tetragonal HfGeO4 (I4_1/amd), neutral Hf monovacancy, hafnium chemical potential at its upper limit | ML-r2SCAN meta-GGA | defect formation enthalpy ΔH_f 16.49 eV
CaLaZnNpO6 (P63/mcm), Zn and Np on each other's sites, charge: 0 | ML-r²SCAN+U | formation energy of a close antisite pair 1.68 eV
BaCu11Al2 (Ibam) | ML-r2SCAN meta-GGA | modulus of elasticity in shear 35.3 GPa
junction between InxGa1−xAs (x = 0.6875) and GaSb (substrate: GaSb(001)) | ML-HSE06 + spin-orbit coupling (remark: this method failed a lab check) | band offset CBM(GaSb) − CBM(In0.6875Ga0.3125As) 0.87 eV
amorphous SiO2/HfO2 with an oxide layer of 50% B and 50% La | ML-r2SCAN meta-GGA (remark: a learned potential made the glass; this method failed a lab check; the HfO2 is largely crystalline) | ΔVt -0.466 V
trigonal SnNpTlBr6 (P-31c) | ML-r²SCAN+U | effective mass of a hole (m*_h) 6.8 m_e
tetragonal Ga2BeSiN4 (I-42m), Be-site Al | ML-HSE06 hybrid DFT (remark: further charges may be stable) | transition level ε(+/0) measured from the VBM 4.50 eV
hexagonal InFeY (P-62m) | ML-DFT (PBEsol) | room-temperature resistivity 106 micro-ohm cm